formula, symmetry, system, theory, remark, result
Cs6ScHf2Po6Cl3, P-31m, -, ML-r2SCAN+rVV10, -, shear modulus G 10.4 GPa
"Se-Ge-Si-As glass (26 at.% Ge, 15 at.% Si and 7 at.% As, balance Se)", -, -, ML-r2SCAN with HSE06's shift, a learned potential made the glass; this method failed a lab check, estimated Tauc band gap 1.34 eV
AgNiSbS3, P2_12_12_1, "Cr_Sb, in the growth that favours it most", ML-r2SCAN with HSE06 band edges, further charges may be stable, defect formation energy E^f for a mid-gap Fermi level 1.59 eV
MnAl4, I4/m, -, "ML-r2SCAN, quasi-harmonic to first order", -, r2SCAN-calculated average linear thermal expansivity at T = 300 K 15.8 ppm/K